Values estimated by a neural network (not simulated directly).

Calculations on a (103) slab of VW3Cr2 (P4/mmm) with ML-r2SCAN yield an E_vac − E_F of 4.79 eV.